Keep in mind that the ML-estimated lattice component of the thermal conductivity of TaGaOs2 is 14.0 W/(m K).